A fitted model's guesses (not simulated directly)

Crystal & Symmetry & Method & Static dielectric constant \\
\hline
CsRb$_{2}$Sr$_{3}$Br$_{9}$ & C2/m & ML-r2SCAN+U+rVV10 and HSE06 & 6.15 \\